None of the values below was calculated or measured; each is a machine-learned estimate of what the named method would yield. Some random noise has been added.

The value we adopt for the ML-estimated hybrid DFT (HSE06) pair binding energy for neutral pair from neutral constituents (positive if bound) of a carbon–sodium defect pair (C_N–Na_i) in sinoite (N2OSi2) is about 5.06 eV.
Turning to the bismuth–boron complex (Bi$_{Hf}$–B$_{i}$) in o-HfO$_{2}$ (Pca2$_{1}$), the ML-estimated hybrid DFT (HSE06) E$_{bind}$ for neutral defects (positive means attraction) amounts to 2.6 eV.
For the Cr interstitial paired with the Sc interstitial (Cr_{i}–Sc_{i}) in cubic boron monoarsenide (F-43m, #216), the ML-estimated hybrid DFT (HSE06) pairing energy (neutral defects, > 0 is attractive) is 1.3 eV.
Result for a pair made of interstitial nitrogen and an interstitial zirconium atom in wurtzite AlN, ML-estimated hybrid DFT (HSE06) level, binding energy (neutral defects, positive means attraction): 4.53 eV.
Entry for the $\mathrm{Li_{Ga}}$-$\mathrm{S_{As}}$ complex in zinc-blende GaAs: ML-estimated hybrid DFT (HSE06) pair binding energy (energy released on pairing) for neutral defects = 2.4 eV.
Next is the Si-Se pair (Si(Al)–Se(As)) in zinc-blende AlAs (F4̄3m), where ML-estimated hybrid DFT (HSE06) puts the complex binding energy (neutral defects, energy released on pairing) at 0.0 eV.
In this work, the Eb (neutral defects, energy cost of separating the pair) for the Pt_i–H_S center in cubic ZnS at the ML-estimated hybrid DFT (HSE06) level is 3.6 eV.
